ML estimates for materials that may not exist (not simulated directly)

Task: estimate the ML-r2SCAN result for F6 Ge1 Li1 Na1 (P312, trigonal).
Answer: energy separation ΔE to the next valence band 0.003 eV

Task: estimate the ML-r²SCAN+rVV10 result for C12H12N2O2S2Ru (Fdd2).
Answer: energy separation ΔE to the next valence band 0.001 eV

Task: estimate the ML-r2SCAN result for Cd1 Co1 O4 Rh1 (C2/m, monoclinic).
Answer: energy separation ΔE to the next valence band 0.095 eV

Q: What does ML-r²SCAN+rVV10 give for Ag1 Br12 Na2 Rb3 Tl6 (C2, monoclinic)?
A: The energy separation ΔE to the next valence band is 0.160 eV.

Q: What does ML-r²SCAN+rVV10 give for Cl6 I2 Zr1 (C2/c, monoclinic)?
A: The energy separation ΔE to the next valence band is 0.024 eV.

Q: What does ML-r2SCAN give for SrZn2(AsO4)2 (P21/c)?
A: The energy separation ΔE to the next valence band is 0.000 eV.

Task: estimate the ML-r2SCAN result for K1 Mg4 O12 V3 (P21/c, monoclinic).
Answer: energy separation ΔE to the next valence band 0.001 eV

Task: estimate the ML-r2SCAN result for Fe3NbO7 (P-1).
Answer: energy separation ΔE to the next valence band 0.055 eV

Q: What does ML-r²SCAN+rVV10 give for Ca1 Se2 Zn1 (P21/m, monoclinic)?
A: The energy separation ΔE to the next valence band is 0.095 eV.

Task: estimate the ML-r²SCAN+rVV10 result for As6 Br1 Cs2 Cu1 (I4/mmm, tetragonal).
Answer: energy separation ΔE to the next valence band 0.322 eV

Q: What does ML-r²SCAN+rVV10 give for LiCa2NdSe4 (P2/m)?
A: The energy separation ΔE to the next valence band is 0.019 eV.

Q: What does ML-r2SCAN give for Be1 Pd1 Se2 (P42/mmc, tetragonal)?
A: The energy separation ΔE to the next valence band is 0.008 eV.

Task: estimate the ML-r2SCAN result for BaCdF4 (R-3m).
Answer: energy separation ΔE to the next valence band 0.007 eV

Q: What does ML-r2SCAN give for Dy1 Li1 O4 Si1 (Pnma, orthorhombic)?
A: The energy separation ΔE to the next valence band is 0.000 eV.

Task: estimate the ML-r2SCAN result for Bi2SnO5 (Pnma).
Answer: energy separation ΔE to the next valence band 0.002 eV

Q: What does ML-r²SCAN+rVV10 give for Br3 In1 (C2/m, monoclinic)?
A: The energy separation ΔE to the next valence band is 0.005 eV.

Task: estimate the ML-r²SCAN+rVV10 result for H12 N10 O3 Si6 (P-1, triclinic).
Answer: energy separation ΔE to the next valence band 0.095 eV

Q: What does ML-r²SCAN+rVV10 give for C16H18Cl4Na2O12Cr2 (P-1, triclinic)?
A: The energy separation ΔE to the next valence band is 0.034 eV.

Task: estimate the ML-r²SCAN+rVV10 result for AgC12N2H8Cl (P1, triclinic).
Answer: energy separation ΔE to the next valence band 0.533 eV

Q: What does ML-r2SCAN give for K3HgBa2F9 (P-1)?
A: The energy separation ΔE to the next valence band is 0.008 eV.

Q: What does ML-r2SCAN give for Ca2 O6 Pa1 Rb3 (C2/m, monoclinic)?
A: The energy separation ΔE to the next valence band is 0.006 eV.

Q: What does ML-r2SCAN give for F29 O20 Sb9 Sr12 (I4/m, tetragonal)?
A: The energy separation ΔE to the next valence band is 0.002 eV.

Task: estimate the ML-r2SCAN result for I6 K2 La1 Rb1 (R3, rhombohedral).
Answer: energy separation ΔE to the next valence band 0.000 eV

Task: estimate the ML-r2SCAN result for K2 O4 Te1 (C2/c, monoclinic).
Answer: energy separation ΔE to the next valence band 0.003 eV